ML estimates for known or invented materials (not first-principles results)

* junction between In0.125Al0.875As0.375P0.625 and aluminum arsenide, strained to GaAs (110): ML-HSE06+SOC (remark: this method failed a lab check) electron barrier from the first layer into the second 0.09 eV